A fitted model's guesses

crystal  symmetry  system  theory  remark  result
Ba6Al2Cu2Pd3Br14  P21/c  neutral Br vacancy defect, μ_Br at the Br-rich limit  ML-r2SCAN+rVV10  -  energy of formation 3.11 eV
Cs3TlSc2S6  C2/m  (131) surface  ML-r2SCAN  -  IP 4.46 eV
In0.0625Al0.9375As0.6875P0.3125/Ga0.4375Al0.5625As heterojunction, pseudomorphic on GaAs(001)  -  -  ML-HSE06 + SOC  this method failed a lab check  conduction-band offset (Al0.5625Ga0.4375As minus In0.0625Al0.9375As0.6875P0.3125) 0.32 eV
InAl5  I4/mcm  -  ML-r2SCAN, from the Fermi surface  -  average plasma frequency 8.89 eV